Cs8Zn9Cd3S8 (space group Cmmm) by ML-r2SCAN+rVV10 → density-of-states mass of conduction electrons 0.66 m_0
C5H10N2O8Zn (space group P-1) by ML-r2SCAN+rVV10 → atomization energy per atom 4.52 eV atom⁻¹
Rb5Co6Dy3 (space group Immm) by ML-r2SCAN+rVV10 (remark: 4f moments left out) → maximum local magnetic moment 1.69 Bohr magnetons
CoLiP2O7 (space group P21), T = 300 K by ML-r2SCAN+U → v_median of heat-carrying phonons 3.35 km s⁻¹
Cs2Cr2O7 (space group C2/c) by ML-DFT-r2SCAN → elastic tensor component C13 12 GPa
FeCa3Ba (space group Imma) by ML-DFT-r2SCAN → product of resistivity and mean free path 51.7 ×10⁻¹⁶ Ω m²
Mg2BaP2 (space group P-3m1) by ML-DFT-r2SCAN → in-plane (ab) electron effective mass 0.31 m_0
PtCuB (space group Fdd2) by ML-DFT-r2SCAN → elastic tensor component C44 63.5 GPa
indium antimonate (space group I41md) by ML-r2SCAN+U → Young's modulus 211 GPa
AuCu2Sc3 (space group P4/mmm) by ML-DFT-r2SCAN → lowest plasmon excitation energy 12.6 eV
La6Tb4Y8Zn12Ga15Ag5 (space group Pma2) by ML-DFT-r2SCAN → elastic tensor component C33 131 GPa
InAgBaTe3 (space group P21/m), T = 300 K by ML-r2SCAN+rVV10 → heat-capacity-weighted anharmonic linewidth (% of frequency) 4.71
C5H5OsN3O6 (space group C2/c) by ML-r2SCAN+rVV10 shifted to the HSE06 gap → absorption threshold for vertical transitions at α = 1 μm⁻¹ 2.83 eV
ScCdCuTe3 (space group Imm2) by ML-DFT-r2SCAN → volume per atom 28.7 Å^3/atom
In2Li2GeS6 (space group Cc) by ML-DFT-r2SCAN → reflectance R (hν < Eg) 0.139
Cu2CdSiTe4 (space group I-42m), at 300 K by ML-r2SCAN+rVV10 → 50% quantile of the κL-weighted phonon frequency distribution 28.7 cm-1